Neither calculated nor measured, every value below is a machine-learned model's estimate of what the named method would find. Some random noise has been added.

Here the pair dissociation energy (energy needed to split the neutral pair into isolated neutral defects) for Zn at an interstitial site with a single vanadium atom replacing Ge as its nearest neighbour in SiGe, ordered as zinc blende (the real alloy is random) is given by ML-predicted HSE06 as 1.71 eV.
Based on ML-predicted r2SCAN+rVV10, the work of separation after relaxation for CuAu(101) on TiSi2(111) (C54 structure) with a sheet density of 3.0e14 Mg atoms per cm² between them (remark: this method has passed no lab check, and failed one on pairs that react) is estimated at about 2.1 J/m².
[ML-predicted r2SCAN] The segregation energy (dopant energy at the best interface site minus that inside the semiconductor) for a single Pt interstitial at the boundary between Si(110) and a film of Y (remark: an idealized interface) is -3.2 eV.
For one Hf atom in an interstitial position located at the Si(001)/amorphous HfO2 boundary (remark: an idealized interface; a learned potential made the glass), the ML-predicted r2SCAN segregation energy (final minus initial energy as the dopant leaves the semiconductor interior for the best interface site) is -2.53 eV.
The ML-predicted r2SCAN functional places the work of separation for an overlayer of Ga(010) on B-type pentoxide-type Nb2O5(111) with 6.9 atoms of Mg per square nanometre at the buried interface (remark: not checked against measurements) at 1.7 J/m².
For a pair of adjacent defects in zinc-blende GaSb comprising the F interstitial and a single Re atom replacing Ga, the pair binding energy (energy of the isolated neutral defects minus that of the neutral pair) at the ML-predicted HSE06 level of theory is about 1.3 eV.
System: the Ga-on-Si substitution at the SiGe(110) face beneath a layer of Co (hcp) (remark: an idealized interface); functional: ML-predicted r2SCAN; interfacial segregation energy: -0.3 eV.
According to ML-predicted r2SCAN+rVV10, the relaxed separation work for the Nb(110)/LaOCl(001) (matlockite structure) interface after the addition of Al at an areal density of 3.0 nm^-2 (remark: this method failed a lab check: a work of adhesion's change between two substrates) equals about 0.6 J/m².
According to ML-predicted r2SCAN, the segregation energy for an extra W atom between lattice sites at the interface between C49-TiSi2 and SiGe(110) (remark: an idealized interface) equals about -2.8 eV.
This section concerns Sn(100) bonded to rock salt-type ZrN(110) with F at a coverage of 0.90 ML in between (remark: not checked against measurements), whose work of separation (relaxed separated slabs minus the joined interface, per unit area, with the impurity on its preferred side) in ML-predicted r2SCAN is about 0.10 J/m2.
The ML-predicted HSE06 value of the binding energy of the added interstitial for the vacancy-dopant cluster C4V in Ge (Fd-3m) after capturing an interstitial W atom (remark: all defects neutral) is about 4.94 eV.
The ML-predicted r2SCAN number for the interface segregation energy of a substitutional Al atom placed at the NiSi2-on-Si(110) interface (remark: an idealized interface) is about -2.6 eV.
